# A fitted model's guesses for possibly hypothetical materials

Within ML-r2SCAN+rVV10 with HSE06 band edges, ZrO2-terminated BaZrO3(001) (cubic perovskite structure) with a Sc(0001) overlayer is found to have a Schottky barrier Φn of 0.34 eV.
Within ML-r2SCAN+rVV10 with HSE06 band edges, ZrO2(101) (tetragonal zirconia structure) with a Rh(001) overlayer is found to have a Schottky barrier Φn of 2.27 eV.
Within ML-r2SCAN+rVV10 with HSE06 band edges, LaOCl(001) (matlockite structure) with a La(111) overlayer is found to have a Schottky barrier Φn of 0.79 eV.
Within ML-r2SCAN+rVV10 with HSE06 band edges, Ga2O3(010) (β-gallia structure) with a Cu3Au(111) overlayer is found to have a Schottky barrier Φn of 1.43 eV.
Al3Sc(111) on ZrO2(001) (baddeleyite structure) was studied in ML-r2SCAN+rVV10 with HSE06 band edges, where its Schottky barrier Φn equals 0.93 eV.
Re(0001) on KCl(001) (rock salt structure) was studied in ML-r2SCAN+rVV10 with HSE06 band edges, where its Schottky barrier Φn equals 2.78 eV.
Within ML-r2SCAN+rVV10 with HSE06 band edges, Li-terminated LiAlO2(101) (γ-LiAlO2 structure) with a Tl(0001) overlayer is found to have a Schottky barrier Φn of 2.59 eV.
Within ML-r2SCAN+rVV10 with HSE06 band edges, Ir(001) on LiCl(001) (rock salt structure) is found to have a Schottky barrier Φn of 4.24 eV.
TiO2(110) (rutile structure) with a Pd(111) overlayer was studied in ML-r2SCAN+rVV10 with HSE06 band edges, where its Schottky barrier Φn equals 0.70 eV.
ZrSiO4(100) (zircon structure) with a Pd(111) overlayer was studied in ML-r2SCAN+rVV10 with HSE06 band edges, where its Schottky barrier Φn equals 2.62 eV.
BaWO4(001) (scheelite structure) with an Au(001) overlayer was studied in ML-r2SCAN+rVV10 with HSE06 band edges, where its Schottky barrier Φn equals 2.79 eV.
Within ML-r2SCAN+rVV10 with HSE06 band edges, In2O3(01−12) (corundum structure) with a Re(0001) overlayer is found to have a Schottky barrier Φn of -0.33 eV.